At the ML-DD-r2SCANH with spin-orbit coupling level, tetragonal GeSi4C5 (I-4) shows a predicted band-gap energy of 2.8 eV.

At the ML-HSE06 hybrid DFT level, cubic K2BiCuO6 (P23) shows a predicted band-gap energy of 2.5 eV.

At the ML-HSE06 hybrid DFT level, tetragonal Mg3VS4 (I4/mmm) shows a predicted band-gap energy of 3.0 eV.

According to ML-HSE06 hybrid DFT, Mn3O2F4 (P-1) has a predicted band-gap energy of 1.3 eV.